Rough figures, taken from calculations and perturbed at random.

Q: What is the approximate r²SCAN+rVV10 work of separation for CaIr2P2(0001) on MgH2(110)? A: 1.65 J/m².
Our approximate r²SCAN+rVV10 estimate of the work of separation for HfMo2(111) on Li3Sb(111) (remark: this method failed a lab check: work of separation) is 1.88 J/m².
Result for Fe3C(011) on NiSb2(010), approximate r²SCAN+rVV10 level, work of separation: about 2.67 J/m².
System: Fm-3m Cu(111) on Fd-3m Si(111) (remark: this method failed a lab check: work of separation); functional: approximate r²SCAN+rVV10; work of separation: 2.64 J/m².
